A machine-learned model estimated all of the following values to approximate the stated functional; they are not calculations or measurements. Some random noise has been added.

Our estimated r2SCAN meta-GGA estimate of the interface segregation energy (lowest-energy interface site minus semiconductor bulk site) for Be at a site normally held by Si at the interface of amorphous Hf$_{0.6}$Mg$_{0.4}$O$_{1.6}$ on Si (001) (remark: an idealized interface; a learned potential made the glass) is about -1.0 eV.
Applied to Se at a site normally held by Si located at the Si (111)/LaCu$_{2}$ (relaxed from COD 1524225) boundary (remark: an idealized interface), estimated r2SCAN meta-GGA gives the interface segregation energy as -2.0 eV.
Within the estimated r2SCAN meta-GGA approximation, the bulk-to-interface transfer energy (dopant energy at the best interface site minus that in the semiconductor) for substitutional S at an interface site in the Cr (bcc)/Si (001) stack (remark: an idealized interface) takes the value -1.9 eV.
In this work, the best-site segregation energy for the Se-on-Si substitution in the interfacial region of Hf$_{2}$Cu (relaxed from COD 1524980)/Si (110) (remark: an idealized interface) at the estimated r2SCAN meta-GGA level is -2.3 eV.
The segregation energy (negative when the best interface site is more stable than a site inside the semiconductor) for the V$_{3}$B$_{2}$/Si (111) heterointerface hosting As substituting for Si (remark: an idealized interface), according to estimated r2SCAN meta-GGA, is -0.4 eV.
According to estimated r2SCAN meta-GGA, the interface segregation energy (referenced to the dopant inside the semiconductor, negative if the best interface site attracts it) for the amorphous Ti$_{0.6}$Zn$_{0.4}$O$_{1.6}$/SiGe (001) interface with an interstitial O atom (remark: an idealized interface; a learned potential made the glass) equals 0.3 eV.
Going by estimated r2SCAN meta-GGA, the segregation energy (minimum dopant energy over interface sites minus its energy within the semiconductor) for substitutional Be on the Ge site sitting between the Sb (arsenic type) film and the Ge (001) surface (remark: an idealized interface) should be -1.2 eV.
At the estimated r2SCAN meta-GGA level, the interfacial segregation energy for NiGa on Si (001) with the Ni interstitial at the interface (remark: an idealized interface) is -1.89 eV.
Question: For a single In atom replacing Si at an interface site in the CuAl$_{2}$/Si (001) stack (remark: an idealized interface), what is the segregation energy per atom (most stable interface position minus a position inside the semiconductor) in estimated r2SCAN meta-GGA? Answer: -1.6 eV.
Property: interfacial segregation energy; system: an extra Sc atom between lattice sites at the interface that Ge (001) forms with YSb (remark: an idealized interface); estimated r2SCAN meta-GGA value: -1.60 eV.
The estimated r2SCAN meta-GGA prediction for the segregation energy (best interface site versus semiconductor bulk, negative values favour pile-up) of Ta at an interstitial site at the Si (110) face beneath a layer of NiB (remark: an idealized interface) is -2.32 eV.
Going by estimated r2SCAN meta-GGA, the dopant segregation energy (best interface site relative to the semiconductor interior, negative if the interface is preferred) for substitutional N in the interfacial region of Zn/Si (111) (remark: an idealized interface) should be -1.8 eV.
Within estimated r2SCAN meta-GGA, the best-site segregation energy (interface minus semiconductor interior) for the Pd interstitial placed at the ZrSi$_{2}$-on-SiGe (001) interface (remark: an idealized interface) comes to -1.49 eV.
The estimated r2SCAN meta-GGA interface segregation energy (referenced to the dopant inside the semiconductor, negative if the best interface site attracts it) for substitutional C in the interfacial region of Mg (hcp)/Ge (001) (remark: an idealized interface) is -0.7 eV.
We report the estimated r2SCAN meta-GGA best-site segregation energy for Sn at a site normally held by Si at the interface of Si (111) with an overlayer of YPb$_{2}$ (relaxed from COD 1523371) (remark: an idealized interface) as -0.52 eV.
With exchange and correlation described by estimated r2SCAN meta-GGA, the segregation energy (negative when the best interface site is more stable than a site inside the semiconductor) for the Hf$_{2}$Ga$_{3}$/Si (110) heterointerface hosting a substitutional In atom (remark: an idealized interface) is about -1.6 eV.
What does estimated r2SCAN meta-GGA give for the dopant segregation energy (best interface site relative to the semiconductor interior, negative if the interface is preferred) of Al (fcc) on Si (111) with interstitial Ni at the interface (remark: an idealized interface)? -1.81 eV.
As for an interface between amorphous Y$_{0.8}$Al$_{0.2}$O$_{1.5}$ and Si (001) containing a single As atom replacing Si (remark: an idealized interface; a learned potential made the glass), the segregation energy (minimum dopant energy over interface sites minus its energy within the semiconductor) with estimated r2SCAN meta-GGA comes out at about -0.35 eV.
